Formula & Method & Remark & E$_{form}$ [eV/atom] \\
\hline
amorphous boron lanthanum hafnium oxide (B$_{0.48}$La$_{0.32}$Hf$_{0.2}$O$_{1.6}$) & ML-r2SCAN+rVV10 & a learned potential made the glass & -3.28 \\
a-AlHfSiON (16.1 at.% Al, 14.5 at.% Hf, 9.6 at.% Si, 34.7 at.% O and 25.1 at.% N) & ML-r2SCAN+rVV10 & a learned potential made the glass & -2.48 \\
amorphous tin boron potassium oxide (Sn$_{0.43}$B$_{0.29}$K$_{0.28}$O$_{1.435}$) & ML-r2SCAN+rVV10 & a learned potential made the glass & -2.05 \\
amorphous Sc56Ta24Bi20 oxide & ML-r2SCAN+rVV10 & a learned potential made the glass & -3.13 \\
amorphous Co72Fe18Zr10 & ML-r2SCAN & a learned potential made the glass & 0.01 \\
a-Ge-Te-P (32 at.% Te and 21 at.% P, balance Ge) & ML-r2SCAN+rVV10 & a learned potential made the glass & 0.11 \\
a-H-Fe-N (38 at.% Fe and 22 at.% N, balance H, mass density 1.761 g cm⁻³) & ML-r2SCAN+rVV10 & a learned potential made the glass & 0.02 \\
amorphous B71Mg29 oxide & ML-r2SCAN+rVV10 & a learned potential made the glass & -2.66 \\
amorphous hafnium niobium silicon oxide (Hf$_{0.67}$Nb$_{0.18}$Si$_{0.15}$O$_{2.09}$) & ML-r2SCAN+rVV10 & a learned potential made the glass & -3.43 \\
amorphous Ni-Si alloy (17 at.% Si, balance Ni) & ML-r2SCAN & a learned potential made the glass & -0.17 \\
amorphous indium niobium zirconium oxide (In$_{0.44}$Nb$_{0.42}$Zr$_{0.14}$O$_{1.99}$) & ML-r2SCAN+rVV10 & a learned potential made the glass & -2.61 \\
amorphous Sn47Hf29La20Si4 oxide & ML-r2SCAN+rVV10 & a learned potential made the glass & -2.76 \\
amorphous (SiO$_2$)$_{0.883}$(La$_2$O$_3$)$_{0.117}$ & ML-r2SCAN+rVV10 & a learned potential made the glass & -3.15 \\
amorphous Hf/Si-doped ZrO$_{2}$ (10 cation % Hf and 4 cation % Si) & ML-r2SCAN+rVV10 & a learned potential made the glass & -3.65 \\
amorphous As18Se39Te43 & ML-r2SCAN+rVV10 & a learned potential made the glass & 0.07 \\
amorphous Si55Li38B7 oxide & ML-r2SCAN+rVV10 & a learned potential made the glass & -2.81 \\
amorphous Zr59Se22La19 oxide & ML-r2SCAN+rVV10 & a learned potential made the glass & -3.16 \\
a-Ge-Bi-Sb-As (31 at.% Bi, 18 at.% Sb and 12 at.% As, balance Ge) & ML-r2SCAN+rVV10 & a learned potential made the glass & 0.11 \\
amorphous Mo40Ga21Nb16W23 & ML-r2SCAN & a learned potential made the glass & 0.18 \\
amorphous gallium silicon hafnium tin oxide (Ga$_{0.53}$Si$_{0.27}$Hf$_{0.14}$Sn$_{0.06}$O$_{1.735}$) & ML-r2SCAN+rVV10 & a learned potential made the glass & -2.50 \\
amorphous Co-Al-Zr alloy (28 at.% Al and 17 at.% Zr, balance Co) & ML-r2SCAN & a learned potential made the glass & -0.19 \\
amorphous P85Lu15 oxide & ML-r2SCAN+rVV10 & a learned potential made the glass & -2.48 \\
amorphous Ta53Co30Zr17 oxide & ML-r2SCAN+rVV10 & a learned potential made the glass & -2.91 \\
amorphous Lu57Hf43 oxide & ML-r2SCAN+rVV10 & a learned potential made the glass & -3.75 \\